Estimates from a network trained on simulations for real and hypothetical materials (not calculations):

We ran ML-r²SCAN with hybrid band edges on an a-Ta₀.₇Y₀.₃O₂.₂ gate dielectric on Si (remark: a learned potential made the glass; this method failed a lab check) and found that its ΔEc (Ta₀.₇Y₀.₃O₂.₂ relative to Si) is 0.90 eV.
When an a-La₀.₇Ca₀.₃O₁.₃₅ gate dielectric on single-layer WSe₂ is calculated with ML-r²SCAN with hybrid band edges (remark: a learned potential made the glass; this method failed a lab check), the ΔEc (La₀.₇Ca₀.₃O₁.₃₅ relative to WSe₂) is 2.99 eV.
We ran ML-r²SCAN with hybrid band edges on an a-Zr₀.₉Al₀.₁O₁.₉₅ gate dielectric on single-layer WS₂ (remark: a learned potential made the glass; this method failed a lab check) and found that its ΔEc (Zr₀.₉Al₀.₁O₁.₉₅ relative to WS₂) is 1.48 eV.
When an a-HfO₂ gate dielectric on single-layer MoSe₂ is calculated with ML-r²SCAN with hybrid band edges (remark: a learned potential made the glass; this method failed a lab check), the ΔEc (HfO₂ relative to MoSe₂) is 1.90 eV.
When amorphous Ga1O1.29N0.14 on Ge is calculated with ML-r²SCAN with hybrid band edges (remark: a learned potential made the glass; this method failed a lab check), the ΔEc (Ga₁O₁.₂₉N₀.₁₄ relative to Ge) is 0.25 eV.
We ran ML-r²SCAN with hybrid band edges on amorphous Sc0.9Zr0.1O1.55 on monolayer MoS2 (remark: a learned potential made the glass; this method failed a lab check) and found that its ΔEc (Sc₀.₉Zr₀.₁O₁.₅₅ relative to MoS₂) is 2.72 eV.
When an a-Zn₀.₉P₀.₁O₀.₇N₀.₃ gate dielectric on GaN is calculated with ML-r²SCAN with hybrid band edges (remark: a learned potential made the glass; this method failed a lab check), the ΔEc (Zn₀.₉P₀.₁O₀.₇N₀.₃ relative to GaN) is -0.23 eV.
We ran ML-r²SCAN with hybrid band edges on an a-Y₀.₉Si₀.₁O₁.₅₅ gate dielectric on 4H-SiC (remark: a learned potential made the glass; this method failed a lab check) and found that its ΔEc (Y₀.₉Si₀.₁O₁.₅₅ relative to 4H-SiC) is 0.33 eV.
When an a-PLaO₃ gate dielectric on GaN is calculated with ML-r²SCAN with hybrid band edges (remark: a learned potential made the glass; this method failed a lab check), the ΔEc (PLaO₃ relative to GaN) is 3.05 eV.
We ran ML-r²SCAN with hybrid band edges on an a-Mg₀.₇Sm₀.₃O₁.₁₅ gate dielectric on 4H-SiC (remark: a learned potential made the glass; this method failed a lab check; 4f levels left out) and found that its ΔEc (Mg₀.₇Sm₀.₃O₁.₁₅ relative to 4H-SiC) is -0.10 eV.
We ran ML-r²SCAN with hybrid band edges on an a-Zr₀.₉Nb₀.₁O₁.₄₉N₀.₃₇ gate dielectric on InP (remark: a learned potential made the glass; this method failed a lab check) and found that its ΔEc (Zr₀.₉Nb₀.₁O₁.₄₉N₀.₃₇ relative to InP) is 1.46 eV.
When an a-La₀.₇Y₀.₃O₁.₂₉N₀.₁₄ gate dielectric on single-layer WS₂ is calculated with ML-r²SCAN with hybrid band edges (remark: a learned potential made the glass; this method failed a lab check), the ΔEc (La₀.₇Y₀.₃O₁.₂₉N₀.₁₄ relative to WS₂) is 2.85 eV.
When an a-Ga₀.₈Lu₀.₂O₁.₅ gate dielectric on GaN is calculated with ML-r²SCAN with hybrid band edges (remark: a learned potential made the glass; this method failed a lab check), the ΔEc (Ga₀.₈Lu₀.₂O₁.₅ relative to GaN) is 0.57 eV.
When an a-P₂O₅ gate dielectric on Si is calculated with ML-r²SCAN with hybrid band edges (remark: a learned potential made the glass; this method failed a lab check), the ΔEc (P₂O₅ relative to Si) is 3.93 eV.
When an a-Si₀.₈Zr₀.₂O₂ gate dielectric on single-layer MoS₂ is calculated with ML-r²SCAN with hybrid band edges (remark: a learned potential made the glass; this method failed a lab check), the ΔEc (Si₀.₈Zr₀.₂O₂ relative to MoS₂) is 2.81 eV.
When an a-Ti₀.₆Hf₀.₄O₂ gate dielectric on SiGe is calculated with ML-r²SCAN with hybrid band edges (remark: a learned potential made the glass; this method failed a lab check), the ΔEc (Ti₀.₆Hf₀.₄O₂ relative to SiGe) is 0.81 eV.